Machine-learning estimates, not calculations

TiSi2(001) (Fddd) covered by cubic HoRh(111) by surrogate r2SCAN+rVV10 -> W_sep 3.8 J/m²
scheelite-type BaWO4(001) covered by AgMg(110) by surrogate r2SCAN+rVV10 (remark: this method failed a lab check: a work of adhesion's change between two substrates) -> W_sep 0.68 J/m²